Estimated by a model fitted to DFT

Crystal; Functional; Remark; Interfacial work of separation [J/m2]
film of kagome CoSn(20-21) on orthorhombic Ta5B6(010); surrogate r2SCAN+rVV10; -; 4.03
film of monoclinic Co2Al9(001) on hexagonal GaS(0001); surrogate r2SCAN+rVV10; this method failed a lab check: work of separation; 0.61
P63/mmc Zr3Al3C5(0001) on P-3m1 La2O3(0001); surrogate r2SCAN+rVV10; this method failed a lab check: work of separation; 1.58
film of α-V3S(100) on orthorhombic GeSe(100); surrogate r2SCAN+rVV10; this method failed a lab check: work of separation; 1.89